Machine-learning estimates, not calculations

Compound  Functional  Remark  Work of separation [J/m²]
Fm-3m Au(111)/I4/mmm Ba2PbO4(001) stack  surrogate r²SCAN+rVV10  this method failed a lab check: work of separation  0.8
Fm-3m Au(111)/Pbcn W2C(010) stack  surrogate r²SCAN+rVV10  -  3.3
Re(0001)/Ti-ended Ti5Si3(0001) (Mn5Si3 structure)  surrogate r²SCAN+rVV10  this method has passed no lab check, and failed one on pairs that react  4.1
P4_2/mnm RuO2(100)/Pnma YScO3(100) stack  surrogate r²SCAN+rVV10  this method failed a lab check: work of separation  2.1
R-3m Bi(01-12)/Cmcm FeAl6(001) stack  surrogate r²SCAN+rVV10  -  1.3
Cu(111)/B-ended AlB2(0001) (aluminium diboride structure)  surrogate r²SCAN+rVV10  this method has passed no lab check, and failed one on pairs that react  3.2
Cmcm SrSn(111)/Fm-3m CaS(100) stack  surrogate r²SCAN+rVV10  this method failed a lab check: work of separation  0.6
Pm-3m HoRh(100)/Fm-3m NbN(100) stack  surrogate r²SCAN+rVV10  -  2.9